Output of a DFT surrogate for materials that may not exist (not calculations).

When a Mg3VZr2(10-11) slab (space group R-3m, #166) is calculated with ML-DFT-PBEsol, the specific surface energy is 1.35 J/m^2.
We ran ML-DFT (r2SCAN) on a B16Hf2Ni5Y5(01-12) slab (space group P-3, #147) and found that its specific surface energy is 2.15 J/m^2.
When an Ag3Ga11Mg3S2Se15(1-11) slab (space group P-1, #2) is calculated with ML-r²SCAN+rVV10, the specific surface energy is 0.55 J/m^2.
When a MgNa2Te2(100) slab (space group Ibam, #72) is calculated with ML-DFT (r2SCAN), the specific surface energy is 0.25 J/m^2.